Estimated by a model fitted to DFT

[estimated HSE06] monoclinic HfO2 [P2_1/c], Cu_{Hf}-Br_{O}: binding energy (energy released on pairing) for (Br_{O}-Cu_{Hf})⁰ from Br_{O}⁺¹ + Cu_{Hf}⁻¹ = 2.11 eV
[estimated HSE06] AlN, K_{i}-W_{Al}: binding energy (energy released on pairing) for (W_{Al}-K_{i})⁺⁴ from W_{Al}⁺³ + K_{i}⁺¹ = -1.32 eV
[ML-estimated HSE06] h-BN, N_{B}-F_{N}: binding energy (energy released on pairing) for (F_{N}-N_{B})⁻² from F_{N}⁻¹ + N_{B}⁻¹ = 3.79 eV
[ML-predicted HSE06] GaN, C_{i}-Ti_{Ga}: binding energy (energy released on pairing) for EF at the VBM = -0.83 eV
[ML-predicted HSE06] rutile TiO2, complex formed by a vanadium interstitial defect and a N interstitial defect: binding energy (energy released on pairing) for (N_{i}-vanadium_{i})⁺¹ from N_{i}⁻¹ + vanadium_{i}⁺² = 0.77 eV
[ML-HSE06] α-quartz SiO2, Cu_{i}-F_{O}: binding energy (energy released on pairing) for (F_{O}-Cu_{i})⁺³ from F_{O}⁺¹ + Cu_{i}⁺² = -1.83 eV
[estimated HSE06] alpha-quartz GeO2 [P3_121], V_{O}-In_{Ge}: binding energy (energy released on pairing) for (In_{Ge}-V_{O})⁺¹ from In_{Ge}⁻¹ + V_{O}⁺² = 2.29 eV
[ML-predicted HSE06] 4H-SiC, Cl_{Si}-Cl_{C}: binding energy (energy released on pairing) for EF at the VBM = -2 eV
[estimated HSE06] monoclinic ZrO2, V_{Zr}-Ga_{Zr}: binding energy (energy released on pairing) for EF at midgap = -0.16 eV
[ML-estimated HSE06] tetragonal rutile SnO2, Ca_{Sn}-C_{O}: binding energy (energy released on pairing) for (C_{O}-Ca_{Sn})⁺⁴ from C_{O}⁺⁶ + Ca_{Sn}⁻² = 5.22 eV
[surrogate HSE06] diamond cubic Si [Fd-3m], P on Si's site next to interstitial Co: binding energy (energy released on pairing) for (P_{Si}-Co_{i})⁺¹ from P_{Si}⁺¹ + Co_{i}⁰ = -0.05 eV
[surrogate HSE06] ZnO, P_{Zn}-O_{Zn}: binding energy (energy released on pairing) for neutral pair from neutral constituents = 2.76 eV
[ML-predicted HSE06] HfZrO4 [Pc], Na_{i}-Ta_{Hf}, an ordered alloy: binding energy (energy released on pairing) for (Ta_{Hf}-Na_{i})⁻³ from Ta_{Hf}⁻³ + Na_{i}⁰ = 1 eV
[ML-HSE06] sinoite (Si2N2O), Cl_{O}-Ca_{Si}: binding energy (energy released on pairing) for EF at the VBM = 1.01 eV
[surrogate HSE06] α-Al2O3, Sn_{Al}-Si_{Al}: binding energy (energy released on pairing) for (Si_{Al}-Sn_{Al})⁻⁴ from Si_{Al}⁻³ + Sn_{Al}⁻¹ = 0.44 eV
[ML-predicted HSE06] β-Ga2O3, Li_{i}-P_{Ga}: binding energy (energy released on pairing) for (P_{Ga}-Li_{i})⁺¹ from P_{Ga}⁰ + Li_{i}⁺¹ = 0.38 eV
[surrogate HSE06] β-Si3N4 [P6_3/m], S_{N}-O_{N}: binding energy (energy released on pairing) for (O_{N}-S_{N})⁰ from O_{N}⁻¹ + S_{N}⁺¹ = 1.32 eV
[surrogate HSE06] InGaZnO4 [P2/m], Cd on Ga's site next to Hf on In's site, an ordered alloy: binding energy (energy released on pairing) for (Cd_{Ga}-Hf_{In})⁺¹ from Cd_{Ga}⁰ + Hf_{In}⁺¹ = 0.19 eV
[ML-HSE06] A-La2O3, Ti_{La}-F_{O}: binding energy (energy released on pairing) for neutral pair from neutral constituents = 0.95 eV
[surrogate HSE06] diamond-cubic Ge [Fd-3m], Hf on Ge's site next to interstitial H: binding energy (energy released on pairing) for neutral pair from neutral constituents = 0.3 eV
[surrogate HSE06] InP, Sc_{In}-Hf_{In}: binding energy (energy released on pairing) for EF at midgap = 0 eV